A fitted model's guesses (not calculations)

Cu(111) on a TiO2(001) (brookite structure) substrate by ML-r²SCAN+rVV10 with HSE06 band edges → Schottky barrier height for electrons 0.5 eV
Ag(111) on a LiYF4(101) (scheelite structure) substrate by ML-r²SCAN+rVV10 with HSE06 band edges → Schottky barrier height for electrons 4.2 eV
CuAu(101) on Sr-ended SrSnO3(010) (orthorhombic perovskite structure) by ML-r²SCAN+rVV10 with HSE06 band edges → Schottky barrier height for electrons 1.0 eV
Pd(001) on a Li2O(110) (antifluorite structure) substrate by ML-r²SCAN+rVV10 with HSE06 band edges → Schottky barrier height for electrons 4.0 eV